Machine-learning estimates, not calculations

{"formula": "I4/mmm Pa(101) on P6/mmm TaB2(10-11)", "xc": "ML-predicted r2SCAN+rVV10", "work of separation [J/m²]": 3.94}
{"formula": "CsCl-type TbZn(110) grown on hexagonal CdSe(112̄0)", "xc": "ML-predicted r2SCAN+rVV10", "remark": "this method failed a lab check: work of separation", "work of separation [J/m²]": 1.47}
{"formula": "tetragonal NbPd₃(001) grown on orthorhombic SrRuO₃(010)", "xc": "ML-predicted r2SCAN+rVV10", "work of separation [J/m²]": 4.3}
{"formula": "cubic Sc₃InN(100) grown on tetragonal ZrO₂(001)", "xc": "ML-predicted r2SCAN+rVV10", "remark": "this method failed a lab check: work of separation", "work of separation [J/m²]": 2.04}
{"formula": "W(110)/YB₂(101̄1)", "xc": "ML-predicted r2SCAN+rVV10", "remark": "this method has passed no lab check, and failed one on pairs that react", "work of separation [J/m²]": 3.52}
{"formula": "P-6m2 ZrTe(10-11) on Cmce Ga(111)", "xc": "ML-predicted r2SCAN+rVV10", "work of separation [J/m²]": 2.02}
{"formula": "cubic ZrMo₂(111) grown on hexagonal GaN(101̄0)", "xc": "ML-predicted r2SCAN+rVV10", "remark": "this method failed a lab check: work of separation", "work of separation [J/m²]": 3.23}
{"formula": "cubic LaZn(100) grown on orthorhombic perovskite NaMgF₃(010)", "xc": "ML-predicted r2SCAN+rVV10", "remark": "this method failed a lab check: work of separation", "work of separation [J/m²]": 1.02}
{"formula": "Pnma PtSi(100) on R-3m HgIn(01-12)", "xc": "ML-predicted r2SCAN+rVV10", "work of separation [J/m²]": 1.87}
{"formula": "tetragonal Hf₂Si(101) grown on tetragonal CoPt(001)", "xc": "ML-predicted r2SCAN+rVV10", "work of separation [J/m²]": 4.61}
{"formula": "P4/mmm FePd(001) on F-43m InSb(110)", "xc": "ML-predicted r2SCAN+rVV10", "remark": "this method failed a lab check: work of separation", "work of separation [J/m²]": 1.86}
{"formula": "Al(001)/Ni₂Si(100)", "xc": "ML-predicted r2SCAN+rVV10", "remark": "this method has passed no lab check, and failed one on pairs that react", "work of separation [J/m²]": 3.1}